Estimates, from a fitted model

Columns: ML-estimated E_g [electron-volts]; ML-estimated enthalpy of formation [eV per atom]; ML-estimated highest zone-centre phonon frequency [cm^-1]; ML-estimated Debye temperature [kelvin]; ML-estimated mean atomic volume [Å³]
S0.04Se0.96 1.92, 0.03, 330, 149, 27.7
monoclinic AgLaGeS4 (No. 14) 2.81, -1.17, 400, 252, 23.0
WN2O8 3.90, -0.77, 1600, 241, 13.57
Ru0.96Tm0.04S1.95 1.40, -0.73, 450, 526, 14.79
K0.11Mg0.76Mn0.24H0.15O2.05 1.87, -2.07, 1300, 486, 11.98
P21/c LiCrC2O6 3.51, -1.91, 1500, 589, 9.50
ErNaTe2 2.23, -1.47, 160, 191, 31.0
Se0.9S0.1 1.96, 0.01, 370, 153, 27.1
orthorhombic Na3NbS4 (No. 62) 3.01, -1.27, 440, 238, 23.4
VLa2NiSe6 0.18, -1.39, 280, 232, 22.2
Rb6Ba2Tl2H3Cl13 5.27, -1.89, 760, 145, 29.5
La3WCl2.97I0.03O6 3.83, -3.14, 780, 319, 16.07
P21/c C8H6S1.94O0.06 2.40, 0.11, 3300, 214, 11.68
CoPSe3 1.41, -0.31, 500, 197, 21.4
KYGeSe4 2.24, -1.29, 300, 189, 28.5
Mg3Bi1.07Sb0.93 0.15, -0.42, 240, 198, 26.8
K2FeSe2 1.63, -1.07, 270, 188, 29.3
Nd3CuSnSe7 1.67, -1.52, 250, 223, 25.0
Sn0.1Ca0.9Se 2.99, -2.08, 220, 297, 26.0
Sm0.4Gd0.6IO 4.27, -2.96, 500, 199, 24.6
Fe1.5Cr0.5O3 1.82, -1.88, 690, 586, 10.20
CrInS3 1.19, -0.82, 380, 288, 19.48
C2/m Ge3Bi2.96B0.04O10.5 3.46, -1.62, 920, 302, 14.59
HgAs2Se4 1.45, -0.17, 270, 154, 25.5
Mg2As2O5 4.63, -2.19, 830, 404, 13.50
monoclinic CsHg0.3Mg0.7AsSe3 (No. 14) 1.81, -0.84, 330, 149, 31.1
C0.95N0.05 1.81, 0.05, 1800, 960, 9.03
Si0.7Ge0.3Bi2Te4 0.23, -0.21, 240, 156, 31.0
In0.08Al0.92Ga5As6 1.58, -0.44, 360, 339, 22.7
Cs2NaTlBr6 2.46, -1.48, 190, 125, 36.0
Rb2Nb2SiS4O16 3.58, -2.08, 1200, 317, 15.34
In0.7Ga0.3N 1.39, -0.26, 660, 443, 14.09